# Neural-network predictions for known or invented materials (not simulated directly)

We ran ML-r2SCAN on BaScAsH2 [Cmcm] and found that its mean electron effective mass is 0.37 m_e. When Ba<sub>3</sub>Si<sub>4</sub>P<sub>6</sub> [P2<sub>1</sub>/m, no. 11] is calculated with ML-r2SCAN, the mean electron effective mass is 0.46 m_e. When Al<sub>6</sub>As<sub>4</sub>O<sub>15</sub> [I-42m, no. 121] is calculated with ML-r²SCAN, over all directions, the mean electron effective mass is 1.69 m_e. We ran ML-HSE06 with spin-orbit coupling where it matters, over all directions on GaPO<sub>4</sub> [Pna2<sub>1</sub>, no. 33] and found that its mean electron effective mass is 0.53 m_e. When ordered Na<sub>0.5</sub>Li<sub>0.5</sub>SrI<sub>0.5</sub>Br<sub>2.5</sub> [P2<sub>1</sub>/c, no. 14] is calculated with ML-r²SCAN+rVV10, the mean electron effective mass is 0.38 m_e. When CoNiI<sub>4</sub> [P2/m, no. 10] is calculated with ML-r²SCAN+U+rVV10, the mean electron effective mass is 5.2 m_e. When Ta<sub>2</sub>MgO<sub>6</sub> [P-31m, no. 162] is calculated with ML-r2SCAN, the mean electron effective mass is 1.90 m_e. When Cr<sub>3</sub>ScMg<sub>2</sub>Se<sub>8</sub> [R-3m, no. 166] is calculated with ML-r2SCAN, the mean electron effective mass is 1.08 m_e. We ran ML-r²SCAN+rVV10 on C<sub>6</sub>H<sub>16</sub>N<sub>4</sub>O<sub>6</sub> [P2<sub>1</sub>/c, no. 14] and found that its mean electron effective mass is 6.9 m_e. We ran ML-r2SCAN on Bi<sub>5</sub>TiLi<sub>11</sub> [Cm, no. 8] and found that its mean electron effective mass is 1.46 m_e. We ran ML-r²SCAN+rVV10 on C7H4CoN2S [C2/c] and found that its mean electron effective mass is 8.7 m_e. When MnHfY<sub>2</sub>Sb<sub>2</sub>Te<sub>8</sub> [Cm, no. 8] is calculated with ML-r²SCAN+rVV10, the mean electron effective mass is 0.50 m_e.